* crystalline Mo₃ZrN₄/amorphous Al₂O₃ stack: ML-r²SCAN (remark: a learned potential made the glass; this method failed a lab check) effective work function 3.4 eV
* Hf₃Si/amorphous Al₂O₃ stack, interfacial oxygen 2 nm⁻²: ML-r²SCAN (remark: a learned potential made the glass; this method failed a lab check) effective work function 3.7 eV
* AlCa/amorphous SiO₂ stack: ML-r²SCAN (remark: a learned potential made the glass; this method failed a lab check) effective work function 3.0 eV
* Ru/amorphous HfSiO₄ stack: ML-r²SCAN (remark: a learned potential made the glass; this method failed a lab check) effective work function 4.6 eV